ML-r2SCAN gives SnLaCuS3 [Pnma] a Debye temperature of the mean phonon frequency of 299 K.
ML-r2SCAN predicts that CuLaSb2O8 [P-1] has a Debye temperature of the mean phonon frequency of 702 K.
ML-r2SCAN gives Sb2ZnO6 [P-31m] a Debye temperature of the mean phonon frequency of 740 K.
ML-r2SCAN predicts that AlTlKF7 [P1] has a Debye temperature of the mean phonon frequency of 535 K.
ML-r2SCAN predicts that KPdSiF7 [Pnna] has a Debye temperature of the mean phonon frequency of 615 K.
ML-r2SCAN predicts that VMgO2 [R-3m] has a Debye temperature of the mean phonon frequency of 723 K.
ML-r²SCAN+U predicts that Sr2CoAs2O8 [P-1] has a Debye temperature of the mean phonon frequency of 686 K.
ML-r2SCAN gives TcSn2O6 [P-6c2] a Debye temperature of the mean phonon frequency of 738 K.
ML-r2SCAN gives CuLaBaS3 [Pnma] a Debye temperature of the mean phonon frequency of 308 K.
ML-r²SCAN+rVV10 gives Ag2CdCS4 [Pmn21] a Debye temperature of the mean phonon frequency of 464 K.
ML-r2SCAN gives NbInBa4O8 [Cmmm] a Debye temperature of the mean phonon frequency of 499 K.
ML-r²SCAN+rVV10 predicts that RbLaCdSe3 [P31] has a Debye temperature of the mean phonon frequency of 209 K.